Estimates for ideal, clean interfaces

compound	method	remark	work of separation per unit area [J/m2]
PtIn2(111)/GaAs(110)	surrogate r²SCAN+rVV10	this method failed a lab check: work of separation	0.88
V6Si5(011)/Nb2B3(010)	surrogate r²SCAN+rVV10	-	4.16